InGd3N4 [Cm], V_N; ML-r²SCAN with HSE06 band edges (remark: further charges may be stable); transition level ε(0/+) measured from the VBM 1.82 eV
ErCuS2 [Pnma], Zr on Er's site; ML-HSE06 (remark: further charges may be stable; 4f levels left out); transition level ε(0/+) measured from the VBM 1.80 eV
Sr2ScAlSe5 [Cmc2_1], Zr_Sc; ML-HSE06 (remark: further charges may be stable); transition level ε(0/+) measured from the VBM 1.88 eV
KCuPbGeSe4 [I-4], Rh_Cu; ML-r²SCAN+rVV10 with HSE06 band edges (remark: further charges may be stable); transition level ε(0/+) measured from the VBM 0.53 eV
Cu5Pt2O9 [P321], V_Pt; ML-r²SCAN with HSE06 band edges (remark: further charges may be stable); transition level ε(0/+) measured from the VBM 0.59 eV
Au3ScO6 [P-1], H_i; ML-DD-RSH-CAM (remark: further charges may be stable); transition level ε(0/+) measured from the VBM 2.18 eV
Mg2BaSe3 [Cc], Gd_Mg; ML-r²SCAN+rVV10 with HSE06 band edges (remark: further charges may be stable; 4f levels left out); transition level ε(0/+) measured from the VBM 2.94 eV
Ag3HfF7 [Cm], O_F; ML-r²SCAN with HSE06 band edges (remark: further charges may be stable); transition level ε(0/+) measured from the VBM 1.00 eV
ScVO4 [I41/amd], Ti on Sc's site; ML-r²SCAN with HSE06 band edges (remark: further charges may be stable); transition level ε(0/+) measured from the VBM 3.25 eV
Cd3BeS4 [P-43m], S_Cd; ML-HSE06 (remark: further charges may be stable); transition level ε(0/+) measured from the VBM 0.84 eV
Cu2CdGeTe2Se2 [Fmm2], Ca_Cu; ML-r²SCAN+rVV10 with HSE06 band edges (remark: further charges may be stable); transition level ε(0/+) measured from the VBM 0.60 eV
BaSrZn2O2Se2 [P3m1], Sb_Zn; ML-r²SCAN with HSE06 band edges (remark: further charges may be stable); transition level ε(0/+) measured from the VBM 2.43 eV